Within ML-r2SCAN+U+rVV10, C4H12Co2N2O8Na2 (P-1) is found to have an effective mass of electrons of 24.6 m_e.